Neural-network predictions for real and hypothetical materials:

Formula	Space group	System	Method	Remark	Result
(10-10)-oriented Ca2Ge7O16 surface	P3, trigonal	-	ML-RPBE	-	DFT-RPBE adsorption energy E_ads of H -0.40 eV
(10-11)-oriented Au12Ca2Pd5 surface	R-3m, rhombohedral	-	an ML model of the study of adsorption in HSE06+D4 (starting from r2SCAN's structures)	-	CO adsorption energy (HSE06+D4) -1.74 eV
glassy TiO2–Ta2O5–Bi2O3 (67.5 mol% TiO2, 21.2 mol% Ta2O5, 11.3 mol% Bi2O3)	-	-	ML-r2SCAN with HSE06's shift	a learned potential made the glass; this method failed a lab check	predicted Tauc band gap 3.99 eV
ZrO2 (100) (polar orthorhombic hafnia structure) with a Cu (111) overlayer	-	-	ML-r2SCAN+rVV10 with HSE06 band edges	-	Ec − EF at the interface 1.38 eV
HfO2–crystalline Zr3Mo interface	-	-	ML-r²SCAN	a learned potential made the glass; this method failed a lab check	Φm,eff 3.55 eV
Mg2O5Sc2	P-1, triclinic	-	ML-r²SCAN	-	ion-clamped dielectric constant 3.70
K2O9Si3Zr	P6_3/m, hexagonal	Nb substitutional on Zr	ML-DD-RSH-CAM	further charges may be stable	trap level Et − Ev (+/0) 5.49 eV
Co(0001) on MoB(110) (α-MoB structure)	-	-	ML-r2SCAN+rVV10	this method failed a lab check	interfacial work of separation 4.12 J m⁻²